Learned estimates of DFT results for possibly hypothetical materials

Calculations on SnCuNiTi (F-43m) with ML-r2SCAN yield a reflectivity for light of wavelength 650 nm of 43.7 %.